{"formula": "RaCaV2O7", "sg": "#62", "xc": "ML-r2SCAN", "r2SCAN gap without the coupling [eV]": 3.61}
{"formula": "KTh2(PO4)3", "sg": "C2/c", "xc": "ML-r2SCAN", "r2SCAN gap without the coupling [eV]": 5.42}
{"formula": "YGaBr6", "sg": "#5", "xc": "ML-r2SCAN", "r2SCAN gap without the coupling [eV]": 3.27}
{"formula": "Ba3Al4Ga3P9", "sg": "#2", "xc": "ML-r2SCAN", "r2SCAN gap without the coupling [eV]": 1.32}
{"formula": "Y6WO12", "sg": "R-3", "xc": "ML-r2SCAN", "r2SCAN gap without the coupling [eV]": 3.50}
{"formula": "Lu2W4O15", "sg": "#14", "xc": "ML-r2SCAN", "r2SCAN gap without the coupling [eV]": 4.47}
{"formula": "BaRuO5", "sg": "#167", "xc": "ML-r2SCAN", "r2SCAN gap without the coupling [eV]": 1.17}
{"formula": "Rb2Tl3Cl5", "sg": "C2/m", "xc": "ML-r2SCAN", "r2SCAN gap without the coupling [eV]": 3.24}
{"formula": "Y3NbO7", "sg": "#2", "xc": "ML-r2SCAN", "r2SCAN gap without the coupling [eV]": 3.40}
{"formula": "LiSnO(PO4)", "sg": "#62", "xc": "ML-r2SCAN", "r2SCAN gap without the coupling [eV]": 3.99}
{"formula": "Rb2Y2ZrTe6", "sg": "#12", "xc": "ML-r2SCAN", "r2SCAN gap without the coupling [eV]": 1.00}
{"formula": "Cd2F2ClBr", "sg": "#99", "xc": "ML-r2SCAN", "r2SCAN gap without the coupling [eV]": 3.18}
{"formula": "CaCu2MgF8", "sg": "#119", "xc": "ML-r2SCAN", "r2SCAN gap without the coupling [eV]": 2.18}
{"formula": "RaSeO3", "sg": "#62", "xc": "ML-r2SCAN", "r2SCAN gap without the coupling [eV]": 4.54}
{"formula": "BaBiAsO4", "sg": "#11", "xc": "ML-r2SCAN", "r2SCAN gap without the coupling [eV]": 3.15}
{"formula": "Mg4S6N12Te", "sg": "#217", "xc": "ML-r2SCAN", "r2SCAN gap without the coupling [eV]": 4.57}
{"formula": "Fr2Ni3S4", "sg": "#69", "xc": "ML-r2SCAN", "r2SCAN gap without the coupling [eV]": 1.16}
{"formula": "Rb2Pb3Cl8", "sg": "#121", "xc": "ML-r2SCAN", "r2SCAN gap without the coupling [eV]": 3.94}
{"formula": "Ca3Sc2UN6", "sg": "#12", "xc": "ML-r2SCAN", "r2SCAN gap without the coupling [eV]": 1.44}
{"formula": "aluminium antimonide (AlSb)", "sg": "#136", "xc": "ML-r2SCAN", "r2SCAN gap without the coupling [eV]": 1.27}
{"formula": "Fr2RbAsF6", "sg": "P-3m1", "xc": "ML-r2SCAN", "r2SCAN gap without the coupling [eV]": 4.66}
{"formula": "Ca3La2Ag3N9O10", "sg": "P21/c", "xc": "ML-r2SCAN", "r2SCAN gap without the coupling [eV]": 2.28}
{"formula": "KAl(CO3)2", "sg": "#15", "xc": "ML-r2SCAN", "r2SCAN gap without the coupling [eV]": 5.40}
{"formula": "Na2Ca2Si3HgO10", "sg": "#7", "xc": "ML-r2SCAN", "r2SCAN gap without the coupling [eV]": 3.01}
{"formula": "C26H36Hg2N2S6", "sg": "#2", "xc": "ML-r2SCAN", "r2SCAN gap without the coupling [eV]": 2.81}
{"formula": "LiGaSiO4", "sg": "#33", "xc": "ML-r2SCAN", "r2SCAN gap without the coupling [eV]": 4.98}
{"formula": "Mg3CdTe4", "sg": "#137", "xc": "ML-r2SCAN", "r2SCAN gap without the coupling [eV]": 2.41}
{"formula": "Na2Hg2Te2S", "sg": "C2/m", "xc": "ML-r2SCAN", "r2SCAN gap without the coupling [eV]": 0.77}
{"formula": "NaTaTe2", "sg": "P63/mmc", "xc": "ML-r2SCAN", "r2SCAN gap without the coupling [eV]": 0.64}
{"formula": "KNaReH9", "sg": "#62", "xc": "ML-r2SCAN", "r2SCAN gap without the coupling [eV]": 5.71}
{"formula": "FrSrYCl6", "sg": "#163", "xc": "ML-r2SCAN", "r2SCAN gap without the coupling [eV]": 5.91}
{"formula": "Cs5NpGe2Se2S12", "sg": "R3", "xc": "ML-r2SCAN", "r2SCAN gap without the coupling [eV]": 1.24}